Learned estimates of DFT results for known or invented materials (not first-principles results).

| formula | method | remark | ideal work of separation with unrelaxed surfaces [J m⁻²] |
|---|---|---|---|
| film of Hf3Sn on a-Al2O3 | ML-DFT (r2SCAN) | a learned potential made the glass | 1.9 |
| film of Ru3Mo on a-HfO2 | ML-DFT (r2SCAN) | a learned potential made the glass | 2.2 |
| film of Ru3Ni on a-HfO2 | ML-DFT (r2SCAN) | a learned potential made the glass | 2.0 |
| film of Mo3Ag on a-HfO2, interfacial oxygen 4.5 nm⁻² | ML-DFT (r2SCAN) | a learned potential made the glass | 2.6 |
| film of Pt3Ag on a-ZrO2 | ML-DFT (r2SCAN) | a learned potential made the glass | 1.2 |
| film of crystalline Mo3TaN4 on a-SiO2 | ML-DFT (r2SCAN) | a learned potential made the glass | 0.9 |
| film of AgMo on a-HfO2 | ML-DFT (r2SCAN) | a learned potential made the glass | 0.8 |
| film of Pd3Bi on a-HfSiO4, interfacial oxygen 2 nm⁻² | ML-DFT (r2SCAN) | a learned potential made the glass | 1.0 |
| ScTi on amorphous Al2O3 with 2 O/nm² between them | ML-DFT (r2SCAN) | a learned potential made the glass | 4.0 |
| film of Ta3In on a-Al2O3, interfacial oxygen 7 nm⁻² | ML-DFT (r2SCAN) | a learned potential made the glass | 1.9 |
| film of BaTa on a-Al2O3 | ML-DFT (r2SCAN) | a learned potential made the glass | 2.2 |
| film of NbPt on a-Al2O3, interfacial oxygen 7 nm⁻² | ML-DFT (r2SCAN) | a learned potential made the glass | 2.6 |
| film of largely disordered Cu3Zr on a-ZrO2 | ML-DFT (r2SCAN) | a learned potential made the glass | 3.3 |
| film of crystalline Ta3Hf on a-Al2O3 | ML-DFT (r2SCAN) | a learned potential made the glass | 3.5 |
| film of La3Ir on a-ZrO2 | ML-DFT (r2SCAN) | a learned potential made the glass | 3.5 |
| film of LaRh on a-SiO2 | ML-DFT (r2SCAN) | a learned potential made the glass | 1.9 |
| Os3Al on amorphous SiO2 | ML-DFT (r2SCAN) | a learned potential made the glass | 1.0 |
| film of La3Tc on a-Al2O3 | ML-DFT (r2SCAN) | a learned potential made the glass | 2.8 |
| film of Mo3Ir on a-Al2O3 | ML-DFT (r2SCAN) | a learned potential made the glass | 2.4 |
| CoIr on amorphous ZrO2 with 2 O/nm² between them | ML-DFT (r2SCAN) | a learned potential made the glass | 2.3 |
| film of crystalline W3ZrN4 on a-ZrO2, interfacial oxygen 7 nm⁻² | ML-DFT (r2SCAN) | a learned potential made the glass | 4.0 |
| film of crystalline Mo3Ir on a-HfO2, interfacial oxygen 4.5 nm⁻² | ML-DFT (r2SCAN) | a learned potential made the glass | 3.1 |
| film of crystalline TcW on a-Al2O3, interfacial oxygen 4.5 nm⁻² | ML-DFT (r2SCAN) | a learned potential made the glass | 2.1 |
| film of BaGa on a-Al2O3 | ML-DFT (r2SCAN) | a learned potential made the glass | 1.9 |